- Br2Ge20H16 (space group #2): ML-r2SCAN+rVV10 E_f 0.01 eV atom⁻¹
- germanium(IV) sulfide (GeS2) (space group #152), (01-12) face, from the bulk band edges: ML-r2SCAN+rVV10 ionization potential 6.72 eV
- In0.6875Ga0.3125As/In0.6875Al0.3125As on In0.25Al0.75Sb(001): ML-HSE06 + SOC (remark: this method failed a lab check) conduction-band offset (In0.6875Al0.3125As minus In0.6875Ga0.3125As) 0.40 eV
- CaAlAs (space group P4/nmm): ML-PBEsol bulk modulus K 53 GPa